Estimates, from a fitted model

For each compound: ML-estimated Debye temperature [K]; ML-estimated room-temperature thermal conductivity [W/(cm K)]; ML-estimated average atomic volume [Å³ per atom]; ML-estimated formation enthalpy [eV atom⁻¹]
MnNi0.08Cu0.92Sb, 270 0.064 18.69 -0.14
AgAs3LuSb2Si3, 240 0.0202 23.0 -0.31
Li5Co2S5, 350 0.0248 16.89 -1.12
MgSi2Ag4Br7, 150 0.00353 25.9 -0.73
TiPdO4, 550 0.111 10.57 -1.81
Ir2P2Sr (No. 139), 260 0.061 18.57 -0.92
LaCuGe2, 320 0.176 20.1 -0.65
CuW4O13, 350 0.0362 12.76 -2.00
SrZnAsF (No. 129), 320 0.0231 19.32 -2.04
LaSi12Os4 (No. 204), 490 0.084 15.04 -0.43
CeNi3B2, 450 0.249 11.70 -0.48
Co2IrGe, 310 0.153 12.34 -0.18
LaCu4Si12, 520 0.168 16.33 -0.17
P6/mcc Be3Ga2Si5.94Ge0.06O18, 730 0.085 11.72 -2.98
Zr0.95Sc0.05O1.9259, 580 0.051 11.42 -3.81
Au4InFe3, 190 0.185 15.92 0.00
LaB6.03Pt0.06, 730 0.93 10.30 -0.54
LuNbTi, 220 0.147 21.2 -0.04
EuNiSi, 250 0.104 20.3 -0.65
Ho0.92Sm0.08, 180 0.076 31.2 -0.06
Zr0.83Ce0.17, 220 0.112 25.0 -0.05
Tl2Co3S2, 220 0.0140 17.36 -0.27
AlSiAu, 310 0.272 17.00 -0.25
BaCu2SnTe2Se2, 200 0.0077 28.4 -0.74
LaP4Rh4, 380 0.108 15.91 -0.97
VSb, 300 0.088 18.93 -0.22
La(SnRu)2, 240 0.199 21.4 -0.50
TaPd4, 300 0.324 14.90 -0.37
Zr3SiC2, 600 0.278 14.82 -1.01
PrGa12Rh4, 320 0.085 16.76 -0.56
BaNiSe2, 240 0.0120 24.4 -1.26
V7Fe3B8, 830 0.300 9.33 -0.69